Formula	Symmetry	Theory	Hole effective mass m_p* [m_0]
La4HfNbO8	I4/m	ML-r2SCAN+U	4
BiCuO2F	P4mm	ML-r2SCAN	1.7
MgCdPu2O8	Cmmm	ML-r2SCAN+U	4
NaPF6	Fm-3m	ML-r2SCAN	11
C13H16O	Cc	ML-r2SCAN+rVV10	10
Sm8Si4Se3SO16	Pbcm	ML-r2SCAN	1.7
CaMgNCl	R-3m	ML-r2SCAN+rVV10	4
CdCr2Se4	Fd-3m	ML-r2SCAN	1.7
Cs2SrP2O7	P2_1/c	ML-r2SCAN	16
Pb2Bi2O7	Ima2	ML-r2SCAN	3
Rb2KBP2	C2/m	ML-r2SCAN+rVV10	2.2
Al8O7Cl8	P2_1/m	ML-r2SCAN+rVV10	4